ML estimates for possibly hypothetical materials

With ML-r2SCAN meta-GGA, we obtain for OMg2 (space group Fd-3m) a phonon-limited resistivity at 300 K of 12 μΩ cm.
Calculations on Na2Se4SnU (space group P2/m, #10) with ML-r2SCAN+rVV10, quasi-harmonic to first order yield a mean linear thermal expansion at 300 K by r2SCAN of 20 10⁻⁶/K.
With ML-r2SCAN meta-GGA, we obtain for CHf3In (space group P-6, #174) a bulk modulus of 141 GPa.
With ML-r2SCAN+rVV10, we obtain for two-layer SrTeO3 (remark: this method failed a lab check) a work of separation of 0.36 J/m².
Calculations on CaCd2As2(0001) covered by YGe(001) with ML-r2SCAN+rVV10 (remark: this method failed a lab check) yield a work of separation of 1.2 J/m².
With an ML model of a dielectric-dependent hybrid + spin-orbit coupling, we obtain for an YxBi1−xScO3 (x = 0.5)/BaZrO3 heterostructure, coherently strained to (001)-oriented LaInO3 (remark: this method failed a lab check) an electron barrier from the first layer into the second of 0.1 eV.
Calculations on monolayer MoSSe (S side down) on As(0001) with ML-r2SCAN+rVV10 yield a unrelaxed work of separation of 0.3 J/m².
With ML-r2SCAN meta-GGA, we obtain for RhIn/SiGe(100) an interface energy of 0.3 J/m².
Calculations on BaCrF6 (space group R-3m, #166) with ML-r2SCAN+U and HSE06 yield an electronic permittivity of 2.5.
With ML-r2SCAN+rVV10 with HSE06 band edges, we obtain for the LiYF4(101) (scheelite structure)/Pb(001) interface an electron barrier of 3.9 eV.
Calculations on the (11-3) surface of NaMgZnAlTe4 (space group Pc) with ML-r2SCAN meta-GGA yield an ionization energy of 5.5 eV.
With ML-r2SCAN+rVV10 with HSE06 band edges, we obtain for NiTiO3(0001) grown on ZnTiO3(0001) a valence offset (film less substrate) of 0.7 eV.
With ML-r2SCAN+rVV10, we obtain for the (100) surface plane of Au2HgS2Se2Sn (space group C2, #5) an ionization energy of 5.7 eV.
Calculations on the TiB(001)/CaS(100) contact with ML-r2SCAN+rVV10 with HSE06 band edges (remark: this method failed a lab check) yield an electron barrier of 0.4 eV.
With ML-HSE06 hybrid DFT, we obtain for BiZnO2F (space group P4mm) an estimated band gap of 2.9 eV.
With an ML model of a dielectric-dependent hybrid + spin-orbit coupling, we obtain for β-AlGaO3/β-AlIn0.25Ga0.75O3 on β-AlGaO3(010) (remark: this method failed a lab check) a hole barrier from the first layer into the second of 0.0 eV.